monolayer ZrSe3 on Cu(111) by ML-r²SCAN+rVV10 with HSE06 band edges (remark: this method failed a lab check) => n-type SBH 0.25 eV
Ti2CCl2–1L-Sb2Te3 interface by ML-r²SCAN+rVV10 with HSE06 band edges (remark: this method failed a lab check) => n-type SBH 0.23 eV